GaBr(BrH) in Pmn2_1
functional: ML-r2SCAN+U
vibrational free energy F_vib at T = 50 K: 66 meV per atom

MnB2Te5 in P2_1/c
functional: ML-DFT-r2SCAN
vibrational free energy F_vib at T = 50 K: 39 meV per atom

Er2HgS4 in Fd-3m
functional: ML-DFT-r2SCAN
vibrational free energy F_vib at T = 50 K: 31 meV per atom

HfZr13Fe in R-3m
functional: ML-DFT-r2SCAN
vibrational free energy F_vib at T = 50 K: 24 meV per atom

Li2SnTeSe2 in P4/mcc
functional: ML-r2SCAN+rVV10
vibrational free energy F_vib at T = 50 K: 30 meV per atom

Zn2CoO4 in P4_122
functional: ML-r2SCAN+U
vibrational free energy F_vib at T = 50 K: 69 meV per atom

K2PdSc in Cmcm
functional: ML-r2SCAN+rVV10
vibrational free energy F_vib at T = 50 K: 18 meV per atom

Y3PbO7 in P-1
functional: ML-DFT-r2SCAN
vibrational free energy F_vib at T = 50 K: 57 meV per atom

Y6MnNi3Mo3O24 in Pbcn
functional: ML-DFT-r2SCAN
vibrational free energy F_vib at T = 50 K: 68 meV per atom

Ni2TbRuO6 in P2_1/c
functional: ML-DFT-r2SCAN
vibrational free energy F_vib at T = 50 K: 64 meV per atom

niobium pentoxide (Nb2O5) in R3c
functional: ML-DFT-r2SCAN
vibrational free energy F_vib at T = 50 K: 71 meV per atom

SrSc4O7 in Pmn2_1
functional: ML-DFT-r2SCAN
vibrational free energy F_vib at T = 50 K: 65 meV per atom

Bi6SnSe10 in R-3m
functional: ML-r2SCAN+rVV10
vibrational free energy F_vib at T = 50 K: 17 meV per atom

K3CoO3 in P-1
functional: ML-r2SCAN+U
vibrational free energy F_vib at T = 50 K: 44 meV per atom

PrZrO4Cl in P-1
functional: ML-DFT-r2SCAN
vibrational free energy F_vib at T = 50 K: 59 meV per atom

CuIn6Ga2O8 in Fm-3m
functional: ML-DFT-r2SCAN
vibrational free energy F_vib at T = 50 K: 49 meV per atom